Estimates from a network trained on simulations for possibly hypothetical materials

When a (11-2)-oriented Ba2GeSe surface [C2/m] is calculated with ML-r2SCAN+rVV10, the surface energy is 0.46 J/m2.
We ran ML-r2SCAN+rVV10 on a (110)-oriented BSc8Se4 surface [I4/m] and found that its work function is 3.20 eV.